Estimates, from a fitted model

For each compound: ML-estimated linear thermal expansivity [10⁻⁶ K⁻¹]; ML-estimated shear modulus G [GPa]; ML-estimated bulk modulus K [GPa]; ML-estimated formation enthalpy [eV/atom]
TeCW2 6.9 58 130 -0.02
V5GeB2 8.6 160 220 -0.65
SbBr5 (antimony(V) bromide) 35.2 4.5 7.8 -0.47
Fm-3m SbS 19.1 18 37 -0.23
NSeTa2 8.5 64 110 -0.97
Na0.98Co0.73Fe0.27O2 11.5 74 140 -1.64
YGe2 14.4 32 76 -0.66
Eu2Mo2O9 8.4 43 100 -2.75